Estimated by a model fitted to DFT

ML-predicted r²SCAN+rVV10 gives hexagonal Cr2AlC(10-10) grown on hexagonal CrSb(10-10) a work of separation of 1.35 J/m^2.
ML-predicted r²SCAN+rVV10 predicts that cubic VRh3(110) grown on rhombohedral NaScO2(10-14) (remark: this method failed a lab check: work of separation) has a work of separation of 1.34 J/m^2.
ML-predicted r²SCAN+rVV10 predicts that P-3m1 CaMg2As2(0001) on R-3m Bi2Se3(0001) has a work of separation of 0.66 J/m^2.
ML-predicted r²SCAN+rVV10 gives Fm-3m Cu(100) on Pnma TiSi(001) a work of separation of 2.9 J/m^2.
ML-predicted r²SCAN+rVV10 gives cubic Nb3Sn(100) grown on monoclinic Ni3Sn4(100) a work of separation of 3.58 J/m^2.
ML-predicted r²SCAN+rVV10 predicts that Al(111) on top of Ti-ended Ti5Si3(10−11) (remark: this method has passed no lab check, and failed one on pairs that react) has a work of separation of 2.97 J/m^2.
ML-predicted r²SCAN+rVV10 gives Pnma PdSi(011) on Pnnm Ti2Se(010) a work of separation of 2.94 J/m^2.
ML-predicted r²SCAN+rVV10 predicts that tetragonal V3B2(100) grown on cubic ZnTe(110) (remark: this method failed a lab check: work of separation) has a work of separation of 1.99 J/m^2.
ML-predicted r²SCAN+rVV10 predicts that orthorhombic NiSi(001) grown on cubic KCl(100) (remark: this method failed a lab check: work of separation) has a work of separation of 0.39 J/m^2.
ML-predicted r²SCAN+rVV10 gives cubic Co2FeAl(111) grown on cubic Al(100) a work of separation of 4.18 J/m^2.
ML-predicted r²SCAN+rVV10 gives cubic Nb3Au(111) grown on orthorhombic Cu2SnTe3(101) a work of separation of 2.6 J/m^2.
ML-predicted r²SCAN+rVV10 gives cubic Au(110) grown on cubic Pd(111) a work of separation of 2.9 J/m^2.
ML-predicted r²SCAN+rVV10 gives Pb(001) on top of Mo-ended Mo3Si(001) (remark: this method has passed no lab check, and failed one on pairs that react) a work of separation of 1.98 J/m^2.
ML-predicted r²SCAN+rVV10 predicts that P63/m Nb3Se4(10-10) on Fd-3m Ge(111) (remark: this method failed a lab check: work of separation) has a work of separation of 1.36 J/m^2.
ML-predicted r²SCAN+rVV10 gives cubic PrH2(110) grown on cubic VRh3(100) a work of separation of 2.97 J/m^2.
ML-predicted r²SCAN+rVV10 predicts that P4/mmm FePt(001) on I4/mcm Ta2Si(101) has a work of separation of 4.54 J/m^2.
ML-predicted r²SCAN+rVV10 predicts that La(111) on top of TaN-ended ε-TaN-type TaN(11−21) (remark: this method has passed no lab check, and failed one on pairs that react) has a work of separation of 2.78 J/m^2.
ML-predicted r²SCAN+rVV10 gives tetragonal FePt(101) grown on hexagonal Nb2AlC(10-10) a work of separation of 2.46 J/m^2.
ML-predicted r²SCAN+rVV10 gives orthorhombic Ca3VN3(001) grown on rhombohedral B6O(10-11) a work of separation of 3 J/m^2.
ML-predicted r²SCAN+rVV10 predicts that Pnma Cr3C(010) on Pm-3m SrHg(110) has a work of separation of 2.6 J/m^2.
ML-predicted r²SCAN+rVV10 gives P6/mmm YSi2(11-20) on Fm-3m Au(110) a work of separation of 2.52 J/m^2.
ML-predicted r²SCAN+rVV10 gives cubic LiBr(100) grown on tetragonal HfO2(100) a work of separation of 0.92 J/m^2.
ML-predicted r²SCAN+rVV10 predicts that Fm-3m ThP(100) on I41/amd WB(001) has a work of separation of 2.3 J/m^2.
ML-predicted r²SCAN+rVV10 predicts that hexagonal YB2(10-10) grown on hexagonal Ti2AlN(0001) has a work of separation of 5.84 J/m^2.
ML-predicted r²SCAN+rVV10 predicts that hexagonal Re(0001) grown on tetragonal LaOF(100) (remark: this method failed a lab check: work of separation) has a work of separation of 1.12 J/m^2.
ML-predicted r²SCAN+rVV10 gives I-4 Ni3P(100) on Immm V3B4(001) a work of separation of 5.07 J/m^2.
ML-predicted r²SCAN+rVV10 predicts that orthorhombic Sr3As4(110) grown on orthorhombic Sr2Nb2O7(010) has a work of separation of 0.67 J/m^2.
ML-predicted r²SCAN+rVV10 predicts that cubic NbFeSb(110) grown on orthorhombic LaInO3(100) has a work of separation of 2.21 J/m^2.
ML-predicted r²SCAN+rVV10 gives Fm-3m Cu(110) on I-42m Cu2CdSnTe4(103) (remark: this method failed a lab check: work of separation) a work of separation of 1.72 J/m^2.
ML-predicted r²SCAN+rVV10 gives tetragonal BaSe3(101) grown on cubic InP(111)B a work of separation of 0.95 J/m^2.
ML-predicted r²SCAN+rVV10 gives hexagonal NbB2(0001) grown on trigonal BaMg2As2(0001) (remark: this method failed a lab check: work of separation) a work of separation of 2.13 J/m^2.
ML-predicted r²SCAN+rVV10 gives Mg(0001) on top of tungsten carbide-type TaN(10−10) (remark: this method has passed no lab check, and failed one on pairs that react) a work of separation of 1.89 J/m^2.